Surrogate-model predictions

crystal  symmetry  case  functional  remark  result
monoclinic hafnia  -  Si_O-Nb_Hf complex  ML-HSE06  -  E_b for E_F at midgap (positive if bound) 0.97 eV
bixbyite indium(III) oxide  -  Re_In-Mo_In complex  estimated HSE06  shallow levels aren't counted  (6+/5+) thermodynamic transition level above the valence band edge 0.74 eV
GaAs  F-43m  S migration by the interstitial mechanism, zinc-blende, charge +2  estimated r2SCAN  -  migration barrier 1.16 eV
α-aluminum oxide  -  Zr_Al-W_Al complex  ML-predicted HSE06  shallow levels aren't counted  (4+/3+) thermodynamic transition level above the valence band edge 1.95 eV
argutite (germania)  -  La_Ge-F_O complex  surrogate HSE06  -  E_b for F_O¹⁺ + La_Ge⁰ → (F_O–La_Ge)¹⁺ (positive if bound) 0.75 eV
HfSiO4 (hafnium orthosilicate)  I4_1/amd, #141  Au diffusing interstitially, zircon-type, q = +3  surrogate HSE06  -  migration barrier 1 eV
2H-aluminum nitride  -  V_N-In_Al complex  estimated HSE06  -  E_b for E_F at the VBM (positive if bound) 0.39 eV
monoclinic ZrO2  P21/c  Cl on O's site next to Te on O's site  estimated HSE06  -  E_b for Cl_O¹⁺ + Te_O⁴⁺ → (Cl_O–Te_O)⁵⁺ (positive if bound) 0.19 eV
c-silicon  -  Cu_i-Cr_i complex  ML-estimated HSE06  -  E_b for Cr_i⁰ + Cu_i⁰ → (Cr_i–Cu_i)⁰ (positive if bound) 0.66 eV
InP (indium(III) phosphide)  F-43m, #216  Ni diffusing interstitially, zinc-blende, q = 0  estimated HSE06  -  migration barrier 0.7 eV
4H-silicon carbide  -  Ti_Si-Pd_Si complex  surrogate HSE06  -  E_b for Pd_Si¹⁻ + Ti_Si⁰ → (Pd_Si–Ti_Si)¹⁻ (positive if bound) 0.13 eV
beta-gallium(III) oxide  -  Na_i-Ti_Ga complex  ML-estimated HSE06  -  E_b for E_F at midgap (positive if bound) -0.35 eV